Estimated by a model fitted to DFT

With ML-predicted r2SCAN+rVV10, we obtain for cubic lanthanum tristannide (110) on cubic rubidium iodide (100) (remark: this method failed a lab check: work of separation) a work of separation per unit area of 0.37 J/m2.

Calculations on the titanium aluminide (101)–B-terminated aluminium diboride-type zirconium diboride (0001) interface with ML-predicted r2SCAN+rVV10 (remark: this method has passed no lab check, and failed one on pairs that react) yield an interface separation energy of 5.54 J/m2.

With ML-predicted r2SCAN+rVV10, we obtain for cubic Laves phase ZrW$_2$ (111) on face-centered cubic silver (100) a work of separation per unit area of 3.18 J/m2.

Calculations on tetragonal dititanium nitride (111) on tetragonal HfSiS (001) with ML-predicted r2SCAN+rVV10 yield a work of separation per unit area of 2.16 J/m2.

Calculations on cubic sodium chloride (100) on hexagonal BaAgP (10-10) with ML-predicted r2SCAN+rVV10 yield a work of separation per unit area of 0.3 J/m2.

With ML-predicted r2SCAN+rVV10, we obtain for cubic MgPd (111) on orthorhombic Ir$_2$Si (100) a work of separation per unit area of 3.27 J/m2.

With ML-predicted r2SCAN+rVV10, we obtain for anti-ThCr2Si2-type La$_2$BiO$_2$ (101) on titanium dioxide (112) (I4$_1$/amd) (remark: this method failed a lab check: work of separation) a work of separation per unit area of 1.51 J/m2.

With ML-predicted r2SCAN+rVV10, we obtain for hcp osmium (10-10) on cubic zinc gallate (100) (remark: this method failed a lab check: work of separation) a work of separation per unit area of 2.14 J/m2.

Calculations on orthorhombic perovskite SRO (100) on L21 Co$_2$FeAl (110) with ML-predicted r2SCAN+rVV10 yield a work of separation per unit area of 2.52 J/m2.

Calculations on cubic potassium chloride (100) on tetragonal CsAgO (110) with ML-predicted r2SCAN+rVV10 yield a work of separation per unit area of 0.25 J/m2.

Calculations on cubic carbon (100) on trigonal zirconium disulfide (0001) with ML-predicted r2SCAN+rVV10 yield a work of separation per unit area of 1.53 J/m2.

With ML-predicted r2SCAN+rVV10, we obtain for CsCl-type PrCd (111) on cubic sodium sulfide (111) (remark: this method failed a lab check: work of separation) a work of separation per unit area of 0.72 J/m2.

Calculations on orthorhombic SrNbO$_3$ (101) on orthorhombic strontium hafnate (010) with ML-predicted r2SCAN+rVV10 (remark: this method failed a lab check: work of separation) yield a work of separation per unit area of 2.89 J/m2.

With ML-predicted r2SCAN+rVV10, we obtain for α-Al (111) on orthorhombic Sr$_3$GeO (010) (remark: this method failed a lab check: work of separation) a work of separation per unit area of 1.2 J/m2.

With ML-predicted r2SCAN+rVV10, we obtain for cubic silicon (111) on trigonal BaMg$_2$As$_2$ (0001) a work of separation per unit area of 1.41 J/m2.

Calculations on sulvanite-type copper vanadium selenide (100) on cubic ruthenium disulfide (100) with ML-predicted r2SCAN+rVV10 yield a work of separation per unit area of 1.15 J/m2.